* Sn0.52Zn0.22Al0.14W0.12O1.83 glass: ML-r²SCAN+rVV10 (remark: a learned potential made the glass) Young's modulus 113 GPa